Machine-learning estimates, not calculations

ML-estimated HSE06 run on bulk 2H-MoS2, Sb in interstitial configuration [+1] finished: long-range migration barrier = 0.95 eV
estimated HSE06 run on rutile GeO2 [P42/mnm], Al occupying one Ge site immediately neighbouring a single Na interstitial finished: binding energy (Fermi level at mid-gap) = 0.53 eV
ML-estimated HSE06 run on diamond cubic Si [Fd-3m], Pt replacing a Si atom next to a Co_i interstitial finished: binding energy when E_F lies at the valence band's top = 0.19 eV
ML-predicted HSE06 run on zinc-blende GaP, As occupying one P site immediately neighbouring the As_P substitutional defect finished: neutral-state association energy = -0.02 eV
surrogate HSE06 run on hexagonal La2O3, Hf on the La sublattice immediately neighbouring Hf at a site normally held by La finished: pair binding energy at total charge -2 = 0.34 eV
ML-estimated HSE06 run on wurtzite GaN, V_N defect immediately neighbouring interstitial Be finished: binding energy for all-neutral constituents = 2.69 eV
ML-HSE06 run on monoclinic HfO2 [P21/c], Sn_Hf-Co_i pair (remark: shallow levels aren't counted) finished: thermodynamic charge transition level (+3/+2) from the valence band = 1.35 eV
estimated HSE06 run on CuAu-I ordered InGaAs2 [P-4m2], substitutional Sc on the In site in the first coordination shell of the Cr interstitial, an ordered alloy finished: binding energy (positive if they attract) (Sc_In(0) + Cr_i(+1) → Sc_In–Cr_i(+1)) = 0.19 eV